ML-GW (G₀W₀@HSE06) predicts that Hg₂Sn₃CaS₅ in P3m1 has a predicted band gap of 1.1 eV.
ML-HSE06 predicts that La₂Ca₄As₃O₂ in I4/mmm has a predicted band gap of 0.0 eV.
ML-DD-r2SCANH with spin-orbit coupling predicts that H₂₇C₂₇N₈ClO₃ in I-42m has a predicted band gap of 5.7 eV.
ML-HSE06 predicts that Sb₃Br₆F in R-3c has a predicted band gap of 2.3 eV.
ML-HSE06 predicts that CoFe₈Er₂B₂₁C in P4/mbm (remark: 4f levels left out) has a predicted band gap of 0.0 eV.
ML-HSE06 gives Ca₉As₂S₆ in P-31m a predicted band gap of 1.4 eV.
ML-HSE06 gives MnAl15Ge16O48 in P42/mcm a predicted band gap of 2.8 eV.
ML-HSE06 gives La₃₂AsN₃₁ in Pm-3m a predicted band gap of 0.6 eV.
ML-HSE06 predicts that Gd2Ni2O5 in Pna21 has a predicted band gap of 3.7 eV.
ML-HSEsol gives Ba2ZnWO6 in Fm-3m a predicted band gap of 4.5 eV.
ML-HSE06 predicts that ordered Ta₀.₂₅Nb₀.₇₅Se₂ in I-43m has a predicted band gap of 0.0 eV.
ML-HSE06 predicts that Cr₂ScZr₄La₂NaS₁₄ in C2/m has a predicted band gap of 0.3 eV.
ML-HSE06 predicts that BeAlO2(OH) in R3m has a predicted band gap of 8.2 eV.
ML-HSE06 predicts that Re₂Cu₃O₁₀ in P-1 has a predicted band gap of 3.4 eV.
ML-DD-r2SCANH with spin-orbit coupling predicts that ordered Sr₄Ga₂Hf₀.₅Ti₀.₅TeO₁₂ in C2/m has a predicted band gap of 4.7 eV.
ML-HSE06 gives IrWS₄ in P-6 a predicted band gap of 1.3 eV.